Estimates, from a fitted model

Actually the ML-estimated highest optical mode frequency of Tm0.98Gd0.02PO4 is 34.0 THz.